Output of a DFT surrogate for real and hypothetical materials (not simulated directly)

Crystal; Theory; Remark; Static dielectric constant ε_0
amorphous Zr₀.₅₇H₀.₂₈O₀.₁₅ (2.255 g/cc); ML-r²SCAN; a learned potential made the glass; 17.4
amorphous Ta67N17H16 at 2.211 g/cm³; ML-r²SCAN; a learned potential made the glass; 17.3
amorphous Y₀.₈₃Li₀.₁₇O₁.₃₃; ML-r²SCAN; a learned potential made the glass; 17.2
amorphous Zn₀.₈₆Mg₀.₁₄Ox; ML-r²SCAN; a learned potential made the glass; 11.5
amorphous Ti45La33Hf22 oxide; ML-r²SCAN; a learned potential made the glass; 24.2
amorphous Al53Sn29Ba18 oxynitride with 50% N; ML-r²SCAN; a learned potential made the glass; 13.7
amorphous La62Al24Hf14 oxynitride with 17% N; ML-r²SCAN; a learned potential made the glass; 22.3
amorphous Nb59Cu21Se12Lu8 oxide; ML-r²SCAN; a learned potential made the glass; 19.3
amorphous Zr₀.₆₈Al₀.₂₅Ta₀.₀₇O₁.₉₁; ML-r²SCAN; a learned potential made the glass; 20.0
amorphous Si₀.₄₅Al₀.₃₂Zr₀.₁₆Ti₀.₀₇O₁.₈₄; ML-r²SCAN; a learned potential made the glass; 7.6
amorphous Ge26Se30Te44; ML-r²SCAN; a learned potential made the glass; 16.2
amorphous La₀.₃₈B₀.₂₆Sr₀.₂₅Hf₀.₁₁O₁.₄₃; ML-r²SCAN; a learned potential made the glass; 16.6
amorphous Si78La22 oxynitride with 29% N; ML-r²SCAN; a learned potential made the glass; 9.8
amorphous B18Mo19Te32Se31; ML-r²SCAN; a learned potential made the glass; 14.2
amorphous Hf₀.₆₄Al₀.₁₇Sr₀.₁₃Zr₀.₀₆O₁.₇₈; ML-r²SCAN; a learned potential made the glass; 16.5
amorphous La46Ta44Si10 oxide; ML-r²SCAN; a learned potential made the glass; 19.3
amorphous silicon lanthanum aluminum boron oxynitride (La/(Si+La+Al+B) = 0.2, Al/(Si+La+Al+B) = 0.17, B/(Si+La+Al+B) = 0.17, N/(N+O) = 0.18); ML-r²SCAN; a learned potential made the glass; 9.3
amorphous S₀.₄₃Zn₀.₃₁Se₀.₂₆; ML-r²SCAN; a learned potential made the glass; 10.0
amorphous H₀.₃₃C₀.₃₃Co₀.₂Al₀.₁₄ (2.561 g/cc); ML-r²SCAN; a learned potential made the glass; 13.5
amorphous Si₀.₈₁La₀.₁₃Al₀.₀₆O₁.₉; ML-r²SCAN; a learned potential made the glass; 6.00
amorphous Se₀.₅₂Si₀.₃Ge₀.₁₈; ML-r²SCAN; a learned potential made the glass; 10.0
amorphous Ge₀.₄₂Se₀.₃₆As₀.₂₂; ML-r²SCAN; a learned potential made the glass; 18.5
amorphous Zr₀.₄₂W₀.₃₄Hf₀.₂Te₀.₀₄O₂.₃₄; ML-r²SCAN; a learned potential made the glass; 15.8
amorphous Sn₀.₈W₀.₁₂Ga₀.₀₈O₂.₀₈; ML-r²SCAN; a learned potential made the glass; 14.4